Properties predicted by machine learning for real and hypothetical materials (not simulated directly).

compound  space group  system  theory  remark  result
HfScN<sub>2</sub>(10-12)  No. 194  -  ML-r2SCAN  -  surface energy per unit area 1.99 J/m²
Ru(0001)/NaTaO<sub>3</sub>(010) interface  -  -  ML-r²SCAN+rVV10  this method failed a lab check  reversible work per unit area to separate the interface into two free surfaces 0.74 J/m²
TlPF<sub>6</sub> (thallium hexafluorophosphate)  No. 166  -  ML-r2SCAN  -  effective mass of holes 2.26 mₑ
InGa<sub>3</sub>N<sub>4</sub>(010) [Cm] [wurtzite (11-20)] on top of Sr<sub>2</sub>In<sub>2</sub>O<sub>5</sub>(100) [Ima2]  -  -  ML-r²SCAN+rVV10 with HSE06 band edges  -  valence band offset E<sub>v</sub>(InGa<sub>3</sub>N<sub>4</sub>) − E<sub>v</sub>(Sr<sub>2</sub>In<sub>2</sub>O<sub>5</sub>) -0.43 eV
Cu2MgRh4S8  R-3m  neutral S vacancy, S-rich  ML-r2SCAN  -  ΔE<sub>f</sub> 2.56 eV
Mg<sub>8</sub>As<sub>2</sub>S<sub>5</sub>  No. 14  neutral V<sub>S</sub> defect, S-rich  ML-r2SCAN  -  ΔE<sub>f</sub> 4.79 eV
Mg3P2  Ia-3  -  ML-r2SCAN  -  direction-averaged coefficient of linear thermal expansion (CLTE) at 300 K 9.2 10⁻⁶/K
amorphous Si52Al30La18 oxynitride with 39% N  -  -  an ML model of a learned potential  -  density 3.66 g cm⁻³
Fm-3m HfO2(111) on R-3c Ba3W2O9(11-20)  -  -  ML-r²SCAN+rVV10 with HSE06 band edges  -  valence band offset E<sub>v</sub>(HfO<sub>2</sub>) − E<sub>v</sub>(Ba<sub>3</sub>W<sub>2</sub>O<sub>9</sub>) -0.97 eV
LiZnCrP<sub>2</sub>O<sub>8</sub>  No. 8  -  ML-r²SCAN+U  -  predicted energy gap 3.04 eV
amorphous silicon-arsenic-tellurium-selenium (7 at.% Si, 16 at.% As, 23 at.% Te and 54 at.% Se)  -  -  ML-r²SCAN+D3  a learned potential made the glass  formation energy E<sub>f</sub> -0.05 eV/atom
BiIn<sub>27</sub>P<sub>26</sub>  No. 85  P<sub>In</sub> defect, in the growth that favours it most  ML-r²SCAN+rVV10 with HSE06 band edges  further charges may be stable  ΔH<sub>f</sub> (E<sub>F</sub> = E<sub>VBM</sub> + E<sub>g</sub>/2) 1.60 eV
Cu<sub>2</sub>BiLaO<sub>2</sub>Se<sub>2</sub>  No. 99  N<sub>O</sub> defect  ML-r²SCAN with HSE06 band edges  further charges may be stable  acceptor ionization energy (0/-1) 0.02 eV
PbZr0.25Sn0.75O3/LaScO3 on Ba0.5Ca0.5TiO3(001)  -  -  an ML model of a dielectric-dependent hybrid with spin–orbit coupling  this method failed a lab check  valence band offset E<sub>v</sub>(PbZr<sub>0.25</sub>Sn<sub>0.75</sub>O<sub>3</sub>) − E<sub>v</sub>(LaScO<sub>3</sub>) 0.53 eV
TiSb<sub>12</sub>Ru<sub>5</sub>Pt<sub>5</sub>  No. 25  -  ML-r2SCAN  -  direction-averaged coefficient of linear thermal expansion (CLTE) at 300 K 8.2 10⁻⁶/K
FeCaCoP<sub>2</sub>O<sub>8</sub>  No. 2  -  ML-r²SCAN+U  without LO-TO splitting  highest phonon wavenumber at q = 0 (without LO–TO splitting) 1132 cm⁻¹